Estimates from a network trained on simulations for possibly hypothetical materials:

Task: estimate the ML model of a dielectric-dependent hybrid+SOC result for AgTa0.75Nb0.25O3/SrZr0.75Ti0.25O3 on Sr0.5Ca0.5HfO3(001) (remark: this method failed a lab check).
Answer: barrier height for holes going from AgTa0.75Nb0.25O3 to SrZr0.75Ti0.25O3 0.9 eV

Q: What does ML-r2SCAN+rVV10 give for the Al-terminated AlB2(0001) (aluminium diboride type)–Ta(110) interface (remark: this method failed a lab check)?
A: The separation work is 4.6 J/m^2.

Task: estimate the ML-HSE06 hybrid DFT result for the (1 1 1) surface of orthorhombic Ca2VO5 (#62) (from the bulk band edges).
Answer: VBM depth below vacuum 6.8 eV

Task: estimate the ML-r2SCAN meta-GGA result for amorphous B58P32Si10 oxide (remark: a learned potential made the glass).
Answer: total dielectric constant (electronic + ionic) 4.1

Q: What does ML-r2SCAN meta-GGA give for orthorhombic NdCoSi2 (#63)?
A: The ρ(300 K) is 32 μΩ-cm.

Q: What does ML-r2SCAN meta-GGA give for Y4Pd3Zn (Pmm2)?
A: The ħω_p is 3.6 eV.

Q: What does ML-r2SCAN meta-GGA give for amorphous Al76Si19Ti5 oxide (remark: a learned potential made the glass)?
A: The predicted band gap Eg including band-tail states is 3.3 eV.

Task: estimate the ML-r2SCAN with HSE06 band edges result for an As interstitial in tetragonal Al12Cd2Ga3As19 (#82) (remark: further charges may be stable).
Answer: (+/0) charge transition level above the VBM 0.7 eV

Task: estimate the ML-r2SCAN+rVV10 result for the AgAlTe2(101)/Cu3VS4(110) interface (remark: this method failed a lab check).
Answer: ideal work of separation (W_sep) 0.7 J/m^2

Task: estimate the ML-r2SCAN+rVV10 with HSE06 band edges result for a missing Si atom in tetragonal Ag2MnSiS4 (#121) (in the growth that favours it most) (remark: further charges may be stable).
Answer: defect formation energy at mid-gap 2.5 eV

Task: estimate the ML-HSE06 hybrid DFT result for amorphous Mg55As26Ta19 oxide (remark: a learned potential made the glass).
Answer: predicted band gap Eg including band-tail states 4.9 eV

Task: estimate the ML-r2SCAN meta-GGA result for the (010) surface of Sc7Lu2TaN10 (P2/m).
Answer: γ_surf 1.4 J/m^2

Q: What does ML-r2SCAN+rVV10 give for amorphous Mg59Si41 oxynitride with 15% N (remark: a learned potential made the glass)?
A: The ΔE_form is -2.7 eV/atom.

Task: estimate the ML-HSE06+SOC result for the In0.875Ga0.125As/Zn0.8125Cd0.1875Te heterojunction on a (001) MgS0.0625Te0.9375 substrate (remark: this method failed a lab check).
Answer: barrier height for holes going from In0.875Ga0.125As to Zn0.8125Cd0.1875Te 0.2 eV

Q: What does ML-r2SCAN meta-GGA give for the (01-18) surface of La15Cu9Ag6Te2Se6 (R-3m)?
A: The electron work function is 3.0 eV.

Q: What does ML-r2SCAN meta-GGA give for cadmium in palladium at 900 K?
A: The grain boundary segregation free energy is -0.1 eV.

Q: What does ML-r2SCAN+rVV10 give for a dilute N substitutional in hexagonal carbon (#194)?
A: The solution enthalpy referenced to the pure solute element is 1.0 eV.

Q: What does ML-r2SCAN meta-GGA give for monoclinic Li2Pr3N4 (#12) (remark: 4f levels left out)?
A: The predicted bandgap is 0.0 eV.

Task: estimate the ML-r2SCAN meta-GGA result for the (1 0 1) surface of orthorhombic Sr2CaMoN4 (#70) (from the bulk band edges).
Answer: VBM depth below vacuum 2.6 eV

Task: estimate the ML-r2SCAN+rVV10 result for hexagonal Ba3F2Bi3 (#193).
Answer: ħω_p 2.5 eV

Task: estimate the ML-r2SCAN and HSE06 result for cubic Ag2ZnF4 (#227).
Answer: εs 8

Task: estimate the ML-r2SCAN+rVV10 result for triclinic BiP2O6F (#2).
Answer: predicted bandgap 5.0 eV

Task: estimate the ML-r2SCAN+rVV10 result for the (1 0 0) surface of monoclinic K3CePu2S6 (#12).
Answer: γ_surf 0.6 J/m^2

Task: estimate the ML-r2SCAN+rVV10 result for the MoN(10-10)/AlNbO4(001) interface (remark: this method failed a lab check).
Answer: ideal work of separation (W_sep) 1.6 J/m^2

Q: What does ML-HSE06+SOC give for the Si0.21875Ge0.78125/AlAs0.4375P0.3125Sb0.25 heterojunction on a (001) InAs substrate (remark: this method failed a lab check)?
A: The barrier height for holes going from Si0.21875Ge0.78125 to AlAs0.4375P0.3125Sb0.25 is 0.7 eV.

Q: What does ML-r2SCAN+U give for orthorhombic CuNi14HgO16 (#47)?
A: The bulk modulus B0 is 203 GPa.

Task: estimate the ML-r2SCAN meta-GGA result for triclinic Tl2H2BrCl2F (#1).
Answer: effective mass (holes) 1.1 m_e

Q: What does ML-r2SCAN meta-GGA give for Sb3La on amorphous Al2O3 (remark: a learned potential made the glass)?
A: The unrelaxed W_sep is 1.1 J/m^2.

Task: estimate the ML-r2SCAN+rVV10 result for cubic La6In2NF (#225).
Answer: modulus of rigidity 39 GPa

Task: estimate the ML-r2SCAN meta-GGA result for the (21-31) surface of CsPd2O3 (R-3m).
Answer: γ_surf 0.6 J/m^2

Task: estimate the ML-r2SCAN meta-GGA result for trigonal Sr2CSN4 (#152).
Answer: electron effective mass m* 0.9 m_e

Q: What does ML-r2SCAN+rVV10 with HSE06 band edges give for monolayer SnO on Pd(110) (remark: this method failed a lab check)?
A: The electron injection barrier is 2.2 eV.